Estimates, from a fitted model

ML-estimated band gap [electron volts]:
AlS0.5Se1.5 is 2.4
MoSe0.83Te1.17 (space group P63/mmc, #194) is 1.2
KH6C4O6Cl is 4.9
BaGa2SnS5.99Se0.01 is 2.9
La2Si1.7Ge0.3O7 is 6.3
Ba(OH)Cl is 6.4
SrGa4Se7 is 2.8
Os0.8Na0.2S2 is 0.63